Properties predicted by machine learning for possibly hypothetical materials (not simulated directly)

When Tm2O2(GeN2) (space group P-3m1, #164) is calculated with ML-r²SCAN, the Debye temperature θD is 441 K. We ran ML-r²SCAN on C2Ru2O7 (space group Fd-3m, #227) and found that its spacing between the uppermost valence band and the next one of like spin is 0.004 eV.